Calculated results with some random noise added

{"formula": "4H-silicon carbide", "case": "Al(Si)-Be(Si) associate", "xc": "approximate HSE06", "binding energy E_b (positive if bound) for Al(Si) (q = -1) + Be(Si) (q = -2) -> (Al(Si)-Be(Si)) (q = -3) [eV]": -0.69}
{"formula": "monoclinic hafnium oxide", "case": "Ti(Hf)-V(O) associate", "xc": "approximate HSE06", "(-/2-) defect level below the bottom of the conduction band [eV]": 0.84}
{"formula": "wurtzite AlN", "sg": "P63mc", "case": "S on N's site next to Si on Al's site", "xc": "approximate HSE06", "binding energy E_b (positive if bound) for S(N) (q = +1) + Si(Al) (q = +1) -> (S(N)-Si(Al)) (q = +2) [eV]": -0.97}
{"formula": "HfZrO4", "sg": "Pc", "case": "C on O's site next to Sc on Hf's site, an ordered alloy", "xc": "approximate HSE06", "remark": "the host may rearrange around C_O–Sc_Hf(+5); C_O–Sc_Hf(+5) may not be converged; the host may rearrange around C_O–Sc_Hf(+3)", "(5+/3+) defect level above the top of the valence band [eV]": 2.32}